Predictions of a model fitted to DFT for real and hypothetical materials (not calculations):

Q: What does ML-DFT-r2SCAN give for Rb2Mo3O9(SeO3) (space group P63)?
A: The Young's modulus of elasticity is 52 GPa.

Q: What does ML-DFT-r2SCAN give for Ta7Co3O20 (space group Cc)?
A: The Young's modulus of elasticity is 211 GPa.